Calculated results with some random noise added

According to approximate HSE06, Al on the Si site in 4H-SiC [P63mc] has a transition level above valence band (0/-1) of -0.31 eV. At the approximate HSE06 level, Mg on Cu's site next to N on O's site in cuprite (Cu2O) (remark: Mg_Cu–N_O(+1) has rearranged away from the named sites; Mg_Cu–N_O(0) has rearranged away from the named sites) shows a transition level above valence band (+1/0) of -0.27 eV. At the approximate HSE06 level, the Al_Zr-C_O complex in Hf0.5Zr0.5O2 in hafnia's polar orthorhombic form, with Hf and Zr in alternate (001) planes shows a E(+3/0) − E_VBM of 3.6 eV. According to approximate HSE06, the V_Al defect as a nearest neighbour of Ca occupying one Al site in corundum (Al2O3) (remark: Ca_Al–v_Al(-1) can rearrange into a lower defect; Ca_Al–v_Al can rearrange into a lower defect) has a transition level above valence band (-1/-2) of 1.19 eV. According to approximate HSE06, O at a site normally held by Se immediately neighbouring Nb at a site normally held by W in bulk 2H-WSe2 has a transition level for 0/-1 relative to the VBM of -0.45 eV. According to approximate HSE06, the nearest-neighbour pair of the Fe-on-Ga substitution and one Sn atom in place of a host Ga atom in wurtzite GaN [P63mc] has a +1/0 level, VBM-referenced of 2.01 eV. According to approximate HSE06, the F_O-N_O complex in ZrSiO4 [I41/amd] (remark: F_O–N_O(+5) may not be converged; the host may rearrange around F_O–N_O(+5)) has a transition level above valence band (+5/+2) of 1.5 eV. According to approximate HSE06, B at a Si site paired with Ti substituting for Hf in hafnon, HfSiO4 (remark: the host may rearrange around B_Si–Ti_Hf(+1); the host may rearrange around B_Si–Ti_Hf(+2)) has a transition level above valence band (+2/+1) of 0.36 eV. At the approximate HSE06 level, the V_Ga defect adjacent to the Si_Ga substitutional defect in zinc-blende GaP (remark: Si_Ga–v_Ga can rearrange into a lower defect) shows a (0/-1) level measured from the valence band maximum of 0.56 eV. According to approximate HSE06, F substituting for O paired with an O vacancy in wurtzite BeO has a thermodynamic charge transition level (+3/+1) from the valence band of 3.76 eV. According to approximate HSE06, Be replacing a Ga atom in beta-Ga2O3 has a transition level for 0/-1 relative to the VBM of 1.52 eV. At the approximate HSE06 level, As on Ge's site next to interstitial H in rutile GeO2 [P42/mnm] shows a transition level above valence band (+2/0) of 2.9 eV.